Read every value below as a machine-learned estimate of what the stated method would give, not as a calculation or measurement. Some random noise has been added.

The short answer is that the ML-r2SCAN+rVV10 relaxed work of separation (impurity left on the energetically preferred surface) for the In(101)-on-Hf-terminated SrHfO₃(101) interface carrying 0.43 ML of F (remark: this method failed a lab check: a work of adhesion's change between two substrates) is about 1.54 J/m².
With ML-hybrid DFT (HSE06), the binding energy E_b for neutral pair from neutral constituents (positive = bound) for the Cd_{Ca}–Br_{F} complex in fluorite calcium fluoride is 1.1 eV.
Using ML-hybrid DFT (HSE06), we find that the binding energy (cost of moving the two defects far apart, all species neutral) for substitutional Si on the S site paired with a vacant S site at nearest-neighbour distance in MoS₂ monolayer is 1.58 eV.
Within ML-hybrid DFT (HSE06), the binding energy of the complex for neutral defects (positive = bound) for the Au_{Cd}-Cu_{i} complex in cubic cadmium(II) telluride comes to 1.65 eV.
System: the Ta interstitial where VIr meets Si(001) (remark: an idealized interface); functional: ML-DFT (r2SCAN); minimum segregation energy (interface minus semiconductor interior, at the most favourable site): -2.47 eV.
Modelling the N–Cu complex (Nᵢ–Cuᵢ) in rutile stannic oxide with ML-hybrid DFT (HSE06), one finds that the binding energy (positive if they attract) (between neutral defects) is 2.43 eV.
The segregation energy per dopant atom that ML-DFT (r2SCAN) assigns to the C_Si substitutional defect at the a-Sc₂O₃/Si₃Ge(001) interface (remark: an idealized interface; a learned potential made the glass) is -1.53 eV.
The ML-hybrid DFT (HSE06) value of the binding energy (positive if they attract) (between neutral defects) for the Sb_Ge-Zr_i associate in zincblende SiGe (#216, atomically ordered alloy) is 0.5 eV.
The short answer is that the ML-hybrid DFT (HSE06) association energy (neutral defects, positive if bound) for H on Ge's site next to interstitial Cl in diamond-cubic Ge (Fd-3m) is 1.98 eV.
For the dopant segregation energy (positive if the dopant prefers the semiconductor interior to every interface site) of an interface between Ir₂Si and Si(110) containing one C atom in an interstitial position (remark: an idealized interface), ML-DFT (r2SCAN) yields about -3.7 eV.
Next is the complex formed by a substitutional Al impurity and a substitutional B impurity in C (Fd3̄m), where ML-hybrid DFT (HSE06) puts the binding energy (positive if they attract) (between neutral defects) at 1.6 eV.
For C on Ge's site next to Co on Ge's site in diamond-cubic Ge (Fd-3m), the binding energy of the complex for neutral pair from neutral constituents (> 0 is attractive) expected from ML-hybrid DFT (HSE06) is 0.38 eV.
We consider an extra Mo atom between lattice sites at the interface of Si(110) with an overlayer of Er (remark: an idealized interface), for which the ML-DFT (r2SCAN) interfacial segregation energy (energy at the preferred interface site, taking the semiconductor interior as zero) is -2.3 eV.
The ML-r2SCAN+rVV10 result for the relaxed adhesion energy (work per area to split the interface, minimized over which surface keeps the impurity) of Os(0001) in contact with ZnO(101̄0) across an interface containing a sheet density of 1.2e15 O atoms per cm² (remark: this method failed a lab check: a work of adhesion's change between two substrates) is about 0.6 J/m².
Our ML-hybrid DFT (HSE06) estimate of the pairing energy (positive = bound) for neutral defects for the manganese-lithium pair (Mnᵢ–Liᵢ) in antiferrodistortive SrTiO₃ is about 0.90 eV.
